Estimates, from a fitted model

At 300 K, PrCoBC has an ML-estimated resistivity of 249 μΩ cm.

At 300 K, DySiAg2 has an ML-estimated resistivity of 30.0 μΩ cm.

At 300 K, SrFeNiP2 has an ML-estimated resistivity of 53 μΩ cm.

At 300 K, Ag0.91Sb0.09 has an ML-estimated resistivity of 13.1 μΩ cm.

At 300 K, ZrGe3 has an ML-estimated resistivity of 94 μΩ cm.

At 300 K, Hf3C2Si has an ML-estimated resistivity of 24.5 μΩ cm.